However they are worded, all statements below give machine-learned estimates of the named method's results, not calculations or measurements. Some random noise has been added.

The estimated HSE06 hybrid DFT prediction for the pairwise binding energy of a vacant Mo site with a single Sb atom replacing Mo as its nearest neighbour in ML MoSe<sub>2</sub> (remark: all defects neutral) is 1.4 eV.
Modelling the Na_i-Mo_i associate in ceria (CeO2) (Fm-3m) with estimated HSE06 hybrid DFT, one finds that the pair binding energy (isolated defects minus complex) for neutral pair from neutral constituents is 1.3 eV.
Going by estimated HSE06 hybrid DFT, the binding energy E_b (positive means attraction) for neutral pair from neutral constituents for an Ag–Al defect pair (Ag_In–Al_i) in GaInO4Zn (P2/m, modeled as an ordered alloy) should be 4.80 eV.
The table lists the estimated HSE06 hybrid DFT pair binding energy (energy of the isolated neutral defects minus that of the neutral pair) for Sc occupying one W site directly beside substitutional Mn on the W site in ML WS<sub>2</sub> as about 1.1 eV.
Question: For substitutional Bi on the Ce site complexed with substitutional Ca on the Ce site in ceria (cerium(IV) oxide), what is the binding energy (positive if they attract) (between neutral defects) in estimated HSE06 hybrid DFT? Answer: 2.6 eV.
The short answer is that the estimated HSE06 hybrid DFT neutral-pair binding energy (positive when the pair is more stable than its separate neutral parts) for Si occupying one S site and one Te atom in place of a host S atom side by side in ML WS<sub>2</sub> is 0.5 eV.
Estimated HSE06 hybrid DFT binding energy (positive if they attract) (between neutral defects) for Cu in an interstitial position paired with a Sb atom occupying a La lattice site in rhombohedral perovskite lanthanum aluminium oxide: 2.37 eV.
Entry for interstitial Cr paired with interstitial B in anatase (TiO2): estimated HSE06 hybrid DFT binding energy E_b (isolated defects minus complex) for neutral pair from neutral constituents = 0.01 eV.
The predicted pair binding energy (positive = bound) for neutral pair from neutral constituents for the antimony–nitrogen complex (Sb_O–N_O) in cubic Sc₂O₃ (Ia3̄), using estimated HSE06 hybrid DFT, is 0.40 eV.
Based on estimated HSE06 hybrid DFT, the pairing energy (> 0 is attractive) for neutral pair from neutral constituents for the (O_i + Cl_i) complex in ZnO is estimated at 0.7 eV.
Estimated E_b for neutral defects (isolated defects minus complex) for a defect pair of a Se substitutional on O and a missing Si atom in sinoite (Si2N2O) (estimated HSE06 hybrid DFT): 4.90 eV.
We consider a platinum substitutional on magnesium adjacent to a rhenium substitutional on magnesium in B1 magnesia, for which the estimated HSE06 hybrid DFT binding energy (positive if they attract) (between neutral defects) is about 1.63 eV.
The predicted defect-defect binding energy for a single Cu adatom as a nearest neighbour of a single Co adatom in ML WSe<sub>2</sub> (remark: all defects neutral), using estimated HSE06 hybrid DFT, is 1.8 eV.
